Predictions of a model fitted to DFT (not first-principles results):

[ML-r2SCAN+U] monoclinic V2SiO6 in P2_1/c, #14, Va_O×, O-rich: formation energy = 3.1 eV
[ML-r2SCAN+rVV10] orthorhombic CdMn2GeS4 in Pmn2_1, #31, Vac_S×, S-rich: formation energy = 3.0 eV